Machine-learning estimates, not calculations

[estimated HSE06 hybrid DFT] zircon-type hafnium orthosilicate, N(O)-Ga(Hf) (remark: shallow levels aren't counted): (+/0) CTL above the VBM = 1.88 eV
[ML-predicted HSE06 hybrid DFT] wurtzite GaN (P63mc), Al on Ga's site next to interstitial O: pairing energy (> 0 is attractive) for (Al(Ga)–O(i))²⁻ formed from Al(Ga)⁰ + O(i)²⁻ = 0.28 eV
[surrogate HSE06 hybrid DFT] germanium, Ni(i)-S(Ge): pairing energy (> 0 is attractive) for neutral defects = 0.46 eV
[ML-predicted HSE06 hybrid DFT] gallium(III) arsenide, Li(i)-Si(Ga) (remark: shallow levels aren't counted): (2+/0) CTL above the VBM = 1.22 eV
[estimated HSE06 hybrid DFT] carbon (Fd-3m, no. 227), Ga(C)-As(C): pairing energy (> 0 is attractive) for neutral defects = 3.94 eV
[estimated r2SCAN meta-GGA] bixbyite indium sesquioxide, Re(i) diffusion, q = +2: migration barrier = 1.82 eV
[ML-HSE06 hybrid DFT] baddeleyite (zirconium oxide), Be(Zr)-B(Zr): pairing energy (> 0 is attractive) for n-type limit, EF = Ec = 0.03 eV
[estimated HSE06 hybrid DFT] zinc-blende CdTe (F-43m), C on Te's site next to interstitial Li: pairing energy (> 0 is attractive) for neutral defects = 1.44 eV
[estimated HSE06 hybrid DFT] monoclinic HfO2 (P21/c), Al on Hf's site next to Be on Hf's site: pairing energy (> 0 is attractive) for neutral defects = 1.5 eV
[ML-estimated HSE06 hybrid DFT] low quartz (silicon dioxide), Be(i)-Mg(Si) (remark: shallow levels aren't counted): (−/2−) CTL above the VBM = 6.65 eV
[ML-predicted r2SCAN meta-GGA] WC-type tantalum mononitride, vanadium–vacancy pair moving on the N sublattice: migration barrier = 4.62 eV
[surrogate HSE06 hybrid DFT] SiC (F-43m), Zr migration by the vacancy mechanism, 3C, on Si's site, paired with a vacancy of Si, charge -2: migration barrier = 4.12 eV
[ML-estimated HSE06 hybrid DFT] sinoite (disilicon dinitride oxide), Cu(i)-Be(Si): pairing energy (> 0 is attractive) for (Be(Si)–Cu(i))³⁻ formed from Be(Si)²⁻ + Cu(i)⁻ = -0.56 eV
[surrogate HSE06 hybrid DFT] zircon-type ZrSiO4, Na(Zr)-Be(Si) (remark: shallow levels aren't counted): (3−/4−) CTL above the VBM = 2.51 eV
[estimated HSE06 hybrid DFT] cubic calcium difluoride, Be(Ca)-As(Ca) (remark: shallow levels aren't counted): (3+/+) CTL above the VBM = 2.41 eV
[estimated HSE06 hybrid DFT] elemental silicon, Mn(i)-P(Si): pairing energy (> 0 is attractive) for neutral defects = 0.38 eV